Estimates, from a fitted model

ML-estimated polycrystalline bulk modulus [GPa]:
Ca2RuH6 | 61
Na3ScP2O8 | 73
trigonal Ca(AgO)2 [P-3m1, No. 164] | 92
K3OsS2O9 | 35.3
HoRu2SiC | 182
hexagonal EuFe2Al9 [P6/mmm, No. 191] | 90
CdPd3Os | 183
Ba0.42Ni4Sb10.9Sn1.1 | 82
ScV2 | 105
Ba3Si6Ni2O17 | 77
B0.67C0.29N0.71 | 206
H3S2C5N4 | 9.5
Ho3SnC | 91
Pr2CrSb3 | 70
HoRu2P2 | 155
Cs2Ni(CO3)2 | 33.3
Li0.9O0.1N3 | 20.8
Hg3Sc3N | 104
CaI3Br3 | 10.1
Nd4Zn3O10 | 145
CeSn2 | 59
monoclinic SrSb2 [Pc, No. 7] | 32.6
Cs0.2505Na0.7515Al1.024Si1.979O6 | 105
Ge2Ir | 166